Approximate values from a learned model for known or invented materials (not first-principles results)

ML-r2SCAN run on a-Al2O3 with a crystalline SbAlIn2 overlayer, with 7 interfacial O atoms per nm² (remark: a learned potential made the glass) finished: unrelaxed W_ad = 2.9 J/m²
ML-r2SCAN run on a-ZrO2 with a crystalline W3LuN4 overlayer (remark: a learned potential made the glass) finished: unrelaxed W_ad = 1.9 J/m²
ML-r2SCAN run on crystalline Ni3Tc on amorphous Al2O3 (remark: a learned potential made the glass) finished: unrelaxed W_ad = 1.6 J/m²
ML-r2SCAN run on a-ZrO2 with a crystalline CrRu overlayer (remark: a learned potential made the glass) finished: unrelaxed W_ad = 2.8 J/m²
ML-r2SCAN run on a-HfSiO4 with a crystalline AlOs overlayer, with 7 interfacial O atoms per nm² (remark: a learned potential made the glass) finished: unrelaxed W_ad = 1.7 J/m²
ML-r2SCAN run on a-HfSiO4 with a Be3Sn overlayer (remark: a learned potential made the glass) finished: unrelaxed W_ad = 1.4 J/m²
ML-r2SCAN run on CdRu on amorphous HfSiO4 (remark: a learned potential made the glass) finished: unrelaxed W_ad = 0.4 J/m²
ML-r2SCAN run on a-HfO2 with a crystalline V3Ru overlayer (remark: a learned potential made the glass) finished: unrelaxed W_ad = 3.3 J/m²
ML-r2SCAN run on a-SiO2 with an AgZr overlayer (remark: a learned potential made the glass) finished: unrelaxed W_ad = 0.8 J/m²
ML-r2SCAN run on a-ZrO2 with a crystalline W3Sc overlayer, with 4.5 interfacial O atoms per nm² (remark: a learned potential made the glass) finished: unrelaxed W_ad = 4.0 J/m²
ML-r2SCAN run on GaW on amorphous HfO2 (remark: a learned potential made the glass) finished: unrelaxed W_ad = 0.9 J/m²
ML-r2SCAN run on crystalline Mo3Mg on amorphous ZrO2 with 4.5 O/nm² between them (remark: a learned potential made the glass) finished: unrelaxed W_ad = 3.2 J/m²
ML-r2SCAN run on a-HfO2 with a crystalline Nb3Pd overlayer (remark: a learned potential made the glass) finished: unrelaxed W_ad = 3.0 J/m²
ML-r2SCAN run on a-HfSiO4 with a crystalline NbPt overlayer (remark: a learned potential made the glass) finished: unrelaxed W_ad = 2.2 J/m²
ML-r2SCAN run on a-ZrO2 with an AuRu overlayer (remark: a learned potential made the glass) finished: unrelaxed W_ad = 0.6 J/m²
ML-r2SCAN run on Ru3Pt on amorphous ZrO2 with 7 O/nm² between them (remark: a learned potential made the glass) finished: unrelaxed W_ad = 2.0 J/m²